Estimated by a model fitted to DFT

formula  theory  remark  work per unit area to separate the interface into two free surfaces [J/m2]
P21/m ZrTe3(10-1) on C2/m Sb2AsS2(20-1)  estimated r2SCAN+rVV10  this method failed a lab check: work of separation  0.4
cubic MgAg(111)/cubic CdTe(111)A  estimated r2SCAN+rVV10  this method failed a lab check: work of separation  1.1
α-Ga(001)/scheelite-type SrZnF4(001)  estimated r2SCAN+rVV10  this method failed a lab check: work of separation  0.4
hexagonal LiPd(0001)/C15 MgCu2(110)  estimated r2SCAN+rVV10  -  2.9